# Predictions of a model fitted to DFT for materials that may not exist (not calculations)

| Formula | Space group | Theory | Estimated bandgap energy [eV] |
|---|---|---|---|
| BaInSI | I4̄2d, tetragonal | ML-hybrid DFT (HSE06) | 2.02 |
| TaSiN₃ | P2₁/c, monoclinic | ML-hybrid DFT (HSE06) | 2.62 |
| Li₃Rh₂NpSe₆ | C2/m, monoclinic | ML-GW (G0W0 from r2SCAN) | 0.95 |
| FrAuH₂ | R3̄m, rhombohedral | ML-hybrid DFT (HSE06) | 3.29 |
| PbLa₂O₄ | Pcc2, orthorhombic | ML-hybrid DFT (HSE06) | 3.26 |
| SrY₂TiN₄ | Cmcm, orthorhombic | ML-hybrid DFT (HSE06) | 2.20 |
| Ca₂Ni₄SbAs₃ | P4̄m2, tetragonal | ML-hybrid DFT (HSE06) | 0.00 |
| CaEuI₂Cl₂ | Pnma, orthorhombic | ML-hybrid DFT (HSE06) | 3.47 |
| Rb₂Nb₂O₅ | P4/mmm, tetragonal | ML-hybrid DFT (HSE06) | 0.00 |
| BaLaZnRuO₆ | Cm, monoclinic | ML-hybrid DFT (HSE06) | 2.65 |
| K₂Ga₂Sb₂O₇ | P3̄m1, trigonal | ML-hybrid DFT (HSE06) | 4.55 |
| K2Zn2Mg2Si3O11 | Imma | ML-hybrid DFT (HSE06) | 5.46 |
| Cs₂Ta₃Cl₉ | C2/m, monoclinic | ML-HSEsol | 1.84 |
| P14H8As2O2 | P21/c | ML-hybrid DFT (HSE06) | 2.87 |
| HgMnCl4 | P2/m | ML-hybrid DFT (HSE06) | 3.04 |
| LiZn₄Ag₇Cl₁₆ | I4̄2m, tetragonal | ML-hybrid DFT (HSE06) | 3.57 |